non-crystalline Zn0.38Ti0.15Se0.37S0.1 by ML-r2SCAN+rVV10 (remark: a learned potential made the glass) -> Young's modulus 50 GPa
non-crystalline silicon hafnium oxynitride (Hf/(Si+Hf) = 0.07, N/(N+O) = 0.69) by ML-r2SCAN+rVV10 (remark: a learned potential made the glass) -> Young's modulus 198 GPa
non-crystalline Sn0.05As0.55Sb0.07Te0.33 by ML-r2SCAN+rVV10 (remark: a learned potential made the glass) -> Young's modulus 25 GPa
non-crystalline P0.47Si0.39Ge0.14O2.23 by ML-r2SCAN+rVV10 (remark: a learned potential made the glass) -> Young's modulus 57 GPa
amorphous Ti50Co32B18 by ML-r2SCAN (remark: a learned potential made the glass; the modulus is about 15% above a fully relaxed glass's) -> Young's modulus 144 GPa
amorphous Mg68Fe32 oxynitride with 23% N by ML-r2SCAN+rVV10 (remark: a learned potential made the glass) -> Young's modulus 121 GPa
non-crystalline C0.66O0.34 (density 1.988 g/cm³) by ML-r2SCAN+rVV10 (remark: a learned potential made the glass) -> Young's modulus 110 GPa
non-crystalline Sn0.81P0.06Te0.13 by ML-r2SCAN+rVV10 (remark: a learned potential made the glass) -> Young's modulus 42 GPa
non-crystalline Ti0.53W0.47O2.47 by ML-r2SCAN+rVV10 (remark: a learned potential made the glass) -> Young's modulus 60 GPa
non-crystalline zirconium aluminum oxynitride (Al/(Zr+Al) = 0.11, N/(N+O) = 0.5) by ML-r2SCAN+rVV10 (remark: a learned potential made the glass) -> Young's modulus 152 GPa
non-crystalline Hf0.62Ba0.38O1.62 by ML-r2SCAN+rVV10 (remark: a learned potential made the glass) -> Young's modulus 79 GPa
non-crystalline Zn0.67Sn0.17In0.16Ox by ML-r2SCAN+rVV10 (remark: a learned potential made the glass) -> Young's modulus 104 GPa